About these data: all values are estimated by a machine-learned model of the named method and are neither calculated nor measured. Some random noise has been added.

With the ML-estimated r2SCAN functional, the segregation energy (dopant energy at the best interface site minus that inside the semiconductor) for the Cu interstitial at the buried interface of Hf₅Ge₃ (Mn5Si3 type)-covered Si (001) (remark: an idealized interface) works out to about -2.21 eV.
Note on one vanadium atom in an interstitial position sitting between the Y₅Sn₃ (relaxed from COD 1527516) film and the Si (001) surface (remark: an idealized interface): segregation energy with ML-estimated r2SCAN is about -2.05 eV.
As for Be at a site normally held by Si placed at the alpha-FeSi₂-on-Si (001) interface (remark: an idealized interface), the solute segregation energy (energy with the dopant at its preferred interface site less that with it in the semiconductor) with ML-estimated r2SCAN comes out at -2.5 eV.
System: the Cr₃Ge (A15)/SiGe (001) heterointerface hosting interstitial Al (remark: an idealized interface); functional: ML-estimated r2SCAN; interfacial dopant segregation energy: -3.28 eV.
Our ML-estimated r2SCAN estimate of the energy of segregation (dopant at the optimal interface site minus dopant in the semiconductor) for the Bi_Si substitutional defect in the interfacial region of a-AlO₁.₂₉N₀.₁₄/Si (001) (remark: an idealized interface; a learned potential made the glass) is about -0.17 eV.
ML-estimated r2SCAN puts the solute segregation energy (energy with the dopant at its preferred interface site less that with it in the semiconductor) for interstitial Zn at the interface between La₃Sn₇ (relaxed from COD 1563210) and Ge (001) (remark: an idealized interface) at about -1.8 eV.
Q: What is the ML-estimated r2SCAN segregation energy per dopant atom for Mo₃Si on SiGe (110) with As on the Si sublattice at the interface (remark: an idealized interface)? A: about -0.9 eV.
For Al occupying one Si site at the interface between a-Ta₀.₆Si₀.₄O₂.₃ and Si (001) (remark: an idealized interface; a learned potential made the glass), ML-estimated r2SCAN gives the interfacial segregation energy (energy at the preferred interface site, taking the semiconductor interior as zero) as -1.3 eV.
ML-estimated r2SCAN segregation energy (final minus initial energy as the dopant leaves the semiconductor interior for the best interface site) for Sb on a host lattice site sitting between the LaIr₂ (relaxed from COD 2310884) film and the Si (110) surface (remark: an idealized interface): about -0.91 eV.
Next is the Sn-on-Ge substitution where Ni₃Ge meets Ge (110) (remark: an idealized interface), where ML-estimated r2SCAN puts the bulk-to-interface transfer energy (dopant energy at the best interface site minus that in the semiconductor) at -0.2 eV.
We consider a single In atom replacing Si at the interface that Si (111) forms with CrGe (remark: an idealized interface), for which the ML-estimated r2SCAN segregation energy (best interface site versus semiconductor bulk, negative values favour pile-up) is -1.3 eV.
Result for substitutional C on the Si site at the interface that Si (001) forms with Hf₃Si₂ (remark: an idealized interface), ML-estimated r2SCAN level, bulk-to-interface segregation energy: -0.88 eV.
Entry for Se at a site normally held by Si at the interface between CoSi and Si (111) (remark: an idealized interface): ML-estimated r2SCAN segregation energy (minimum dopant energy over interface sites minus its energy within the semiconductor) = -1.6 eV.
The ML-estimated r2SCAN value of the segregation energy for In substituting for Si at the junction of Ta and SiGe (110) (remark: an idealized interface) is -1.4 eV.
The ML-estimated r2SCAN dopant segregation energy (best interface site relative to the semiconductor interior, negative if the interface is preferred) for the In_Si substitutional defect at the buried interface of ScGe-covered Si (001) (remark: an idealized interface) is -1.2 eV.
